amorphous Ga73Sc19Al8 oxide; an ML model of a learned potential; density ρ 4.13 g/cm^3
a-Ge0.17Si0.22S0.61; an ML model of a learned potential; density ρ 2.14 g/cm^3
amorphous Si93Sc7 oxynitride with 9% N; an ML model of a learned potential; density ρ 2.36 g/cm^3
a-GaMgOxNy (Ga:Mg = 85:15, O:N = 94:6); an ML model of a learned potential; density ρ 4.12 g/cm^3
amorphous As38Sb11Si23Te28; an ML model of a learned potential; density ρ 4.70 g/cm^3
a-AlSiOxNy (Al:Si = 53:47, O:N = 81:19); an ML model of a learned potential; density ρ 2.71 g/cm^3
a-Ti0.47Si0.39Mg0.14O1.86; an ML model of a learned potential; density ρ 3.19 g/cm^3
amorphous Si63Al37 oxynitride with 22% N; an ML model of a learned potential; density ρ 2.63 g/cm^3
a-Ge0.29Te0.33S0.38; an ML model of a learned potential; density ρ 3.95 g/cm^3
a-Si0.18As0.07Te0.13Se0.62; an ML model of a learned potential; density ρ 3.80 g/cm^3
a-YSiScOxNy (Y:Si:Sc = 43:42:15, O:N = 77:23); an ML model of a learned potential; density ρ 4.05 g/cm^3
amorphous Mg65As35 oxynitride with 40% N; an ML model of a learned potential; density ρ 3.48 g/cm^3
a-Ga0.32Ge0.22Te0.46; an ML model of a learned potential; density ρ 5.10 g/cm^3
a-Ga0.06Te0.89Se0.05; an ML model of a learned potential; density ρ 5.71 g/cm^3
a-As0.51S0.49; an ML model of a learned potential; density ρ 3.25 g/cm^3
a-Al0.24Se0.76; an ML model of a learned potential; density ρ 3.85 g/cm^3